* As₂BiCaGaO₉ [P1], gallium-site vacancy (V_Ga), in the growth that favours it most: ML-r2SCAN with HSE06 band edges (remark: further charges may be stable) defect formation enthalpy with the Fermi energy at midgap 2.4 eV
* trigonal hafnium molybdate [P-31c], sulfur incorporated on the oxygen sublattice (S_O), in the growth that favours it most: ML-r2SCAN+rVV10 with HSE06 band edges (remark: further charges may be stable) defect formation enthalpy with the Fermi energy at midgap 1.7 eV
* MgS₄W₃ [P-1], phosphorus incorporated on the sulfur sublattice (P_S), in the growth that favours it most: ML-r2SCAN with HSE06 band edges (remark: further charges may be stable) defect formation enthalpy with the Fermi energy at midgap 0.6 eV
* In₂O₅Sr₂ [C2/m], tin incorporated on the indium sublattice (Sn_In), in the growth that favours it most: ML-r2SCAN with HSE06 band edges (remark: further charges may be stable) defect formation enthalpy with the Fermi energy at midgap -0.6 eV
* CaHNaO₄Si [P2₁], carbon incorporated on the oxygen sublattice (C_O), in the growth that favours it most: ML-r2SCAN with HSE06 band edges (remark: further charges may be stable) defect formation enthalpy with the Fermi energy at midgap 5.9 eV
* SSe₂Tl₆ [C2/m], sulfur self-interstitial (Sᵢ), in the growth that favours it most: ML-r2SCAN+rVV10 with HSE06 band edges (remark: further charges may be stable) defect formation enthalpy with the Fermi energy at midgap 0.8 eV
* O₈TiZr₃ [I-42m], niobium incorporated on the zirconium sublattice (Nb_Zr), in the growth that favours it most: ML-r2SCAN with HSE06 band edges (remark: further charges may be stable) defect formation enthalpy with the Fermi energy at midgap -0.3 eV
* InPS₄ [I-4], antimony incorporated on the indium sublattice (Sb_In), in the growth that favours it most: ML-r2SCAN with HSE06 band edges (remark: further charges may be stable) defect formation enthalpy with the Fermi energy at midgap 0.9 eV
* CoO₅RuSr [C2/c], nitrogen incorporated on the oxygen sublattice (N_O), in the growth that favours it most: ML-r2SCAN with HSE06 band edges (remark: further charges may be stable) defect formation enthalpy with the Fermi energy at midgap 3.5 eV
* Be₂Se₃Zn [Cc], lithium incorporated on the beryllium sublattice (Li_Be), in the growth that favours it most: ML-r2SCAN with HSE06 band edges (remark: further charges may be stable) defect formation enthalpy with the Fermi energy at midgap -0.3 eV
* silicon [Fd-3m], phosphorus at a substitutional site (P_Si), in the growth that favours it most: ML-r2SCAN with HSE06 band edges (remark: further charges may be stable) defect formation enthalpy with the Fermi energy at midgap 0.2 eV
* Ir₂Se₁₈Si₃Sr₆Ti [P2₁], strontium-site vacancy (V_Sr), in the growth that favours it most: ML-r2SCAN with HSE06 band edges (remark: further charges may be stable) defect formation enthalpy with the Fermi energy at midgap 0.9 eV
* N₅Sc₄Y [P4/nmm], nitrogen-site vacancy (V_N), in the growth that favours it most: ML-r2SCAN with HSE06 band edges (remark: further charges may be stable) defect formation enthalpy with the Fermi energy at midgap -1.2 eV
* Ga₃InSb₄ [P-43m], indium-on-gallium antisite (In_Ga), in the growth that favours it most: ML-r2SCAN+rVV10 with HSE06 band edges (remark: further charges may be stable) defect formation enthalpy with the Fermi energy at midgap 0.0 eV
* Pd₃Se₄Tl₂ [Fmmm], hydrogen in an interstitial position (Hᵢ): an ML model of the study of a defect (r2SCAN+rVV10, against HSE06's band edges) (remark: further charges may be stable) ΔEf of the defect at midgap under optimal growth conditions for its formation 1.2 eV
* AsS₅YZr [P2₁], fluorine incorporated on the sulfur sublattice (F_S), in the growth that favours it most: ML-r2SCAN with HSE06 band edges (remark: further charges may be stable) defect formation enthalpy with the Fermi energy at midgap 1.0 eV